Estimated by a model fitted to DFT

estimated hybrid DFT (HSE06) run on monoclinic HfO2, pair made of a substitutional Ta impurity at the Hf site and Cr at an interstitial site finished: binding energy (positive if they attract) (Ta_Hf(+1) + Cr_i(+3) → Ta_Hf–Cr_i(+4)) = -0.59 eV
surrogate hybrid DFT (HSE06) run on InGaZnO4 (space group P2/m), As on Zn's site next to Sn on In's site, an ordered alloy finished: binding energy (positive if they attract) (Fermi level at the valence band's top) = -0.92 eV
ML-hybrid DFT (HSE06) run on sapphire (Al2O3), pair made of a substitutional Zr impurity at the Al site and Co at an interstitial site finished: binding energy (positive if they attract) (Zr_Al(+1) + Co_i(+1) → Zr_Al–Co_i(+2)) = -0.13 eV
ML-predicted hybrid DFT (HSE06) run on HfZrO4 (space group Pc), Be on Hf's site next to Ga on Hf's site, an ordered alloy (remark: shallow levels aren't counted) finished: transition level above valence band (-1/-3) = 1.74 eV
ML-hybrid DFT (HSE06) run on 4H-SiC, pair made of C on the Si site and a substitutional Sb impurity at the C site (remark: shallow levels aren't counted) finished: transition level above valence band (+1/0) = 2.98 eV
surrogate hybrid DFT (HSE06) run on monoclinic ZrO2 (space group P21/c), Sn on Zr's site next to Y on Zr's site (remark: shallow levels aren't counted) finished: transition level above valence band (0/-1) = 0.66 eV
ML-predicted hybrid DFT (HSE06) run on N2 O1 Si2 (space group Cmc2_1), pair made of a substitutional P impurity at the Si site and Ni at an interstitial site finished: binding energy (positive if they attract) (P_Si(-1) + Ni_i(0) → P_Si–Ni_i(-1)) = 1.28 eV
surrogate hybrid DFT (HSE06) run on Si, pair made of a substitutional P atom and Mn at an interstitial site finished: binding energy (positive if they attract) (Fermi level at mid-gap) = -0.28 eV
ML-estimated hybrid DFT (HSE06) run on beta-Si3N4, pair made of a substitutional As impurity at the Si site and a substitutional Lu impurity at the Si site finished: binding energy (positive if they attract) (As_Si(+1) + Lu_Si(-1) → As_Si–Lu_Si(0)) = 0.78 eV
ML-predicted DFT (r2SCAN) run on zinc sulfide ZnS (space group F-43m), migration of the Si interstitial, zinc-blende, q = +4 finished: migration barrier = 1.92 eV
surrogate hybrid DFT (HSE06) run on gallium arsenide GaAs, pair made of a substitutional Cl impurity at the As site and a substitutional N impurity at the As site (remark: shallow levels aren't counted) finished: transition level above valence band (+2/+1) = 0.88 eV
surrogate hybrid DFT (HSE06) run on rhombohedral LaAlO3, pair made of a substitutional C impurity at the O site and a substitutional Zr impurity at the Al site finished: binding energy (positive if they attract) (C_O(+4) + Zr_Al(+1) → C_O–Zr_Al(+5)) = -0.48 eV